# Surrogate-model predictions for possibly hypothetical materials (not first-principles results)

Within ML-r2SCAN, Mg2Sr5Bi5 in C2/m, #12 is found to have a D(E_F) of 0.271 per eV per atom.

Within ML-r2SCAN, Y9Al4Cu4BiRu2 in I4/mmm is found to have a D(E_F) of 0.475 per eV per atom.